ScInSeS [P-6m2, hexagonal]
functional: ML-r2SCAN+rVV10 and r2SCAN
Eb (electron polaron): 35 meV

Zn2ScAsO6 [C2/c, monoclinic]
functional: ML-hybrid DFT (HSE06)
estimated min. direct gap: 4.26 eV